rhombohedral RbLaSe2(0001)/cubic Ar(111) junction by ML-r²SCAN+rVV10 with HSE06 band edges -> ΔE_v (RbLaSe2 relative to Ar) 7.04 eV